Output of a DFT surrogate for materials that may not exist (not first-principles results)

Calculations on Na2Mg(PO4)(OH) (P21/c) with ML-DFT-r2SCAN yield an inverse volume compressibility of 75 GPa.
With ML-DFT-r2SCAN, we obtain for Ca₆Au₂N₃Cl (Pc, No. 7) an inverse volume compressibility of 58 GPa.
With ML-DFT-r2SCAN, we obtain for VFe₂NiGe₂ (Pmc2₁, No. 26) an inverse volume compressibility of 139 GPa.
With ML-DFT-r2SCAN, we obtain for SrRhPtSi2 (I-4m2) an inverse volume compressibility of 99 GPa.
With ML-DFT-r2SCAN, we obtain for LaTi₄Te₈ (R3̄m, No. 166) an inverse volume compressibility of 35 GPa.
Calculations on Ca12Zn3Ge8Ru (P4/mmm) with ML-DFT-r2SCAN yield an inverse volume compressibility of 49 GPa.
With ML-DFT-r2SCAN, we obtain for cadmium pyrovanadate (Pmc2₁, No. 26) an inverse volume compressibility of 93 GPa.
With ML-DFT-r2SCAN, we obtain for La₂AgAu₂ (P4/mbm, No. 127) an inverse volume compressibility of 71 GPa.
Calculations on Ba9Sr6Nb5Fe5O35 (C2) with ML-r2SCAN+U yield an inverse volume compressibility of 140 GPa.
With ML-DFT-r2SCAN, we obtain for NbIrSr (Pnma, No. 62) an inverse volume compressibility of 75 GPa.
Calculations on C₇H₁₆SeMnSi (P2₁/m, No. 11) with ML-r2SCAN+rVV10 yield an inverse volume compressibility of 10 GPa.
With ML-DFT-r2SCAN, we obtain for Hf₃Be₃ZnAu₅ (P4₂/mmc, No. 131) an inverse volume compressibility of 156 GPa.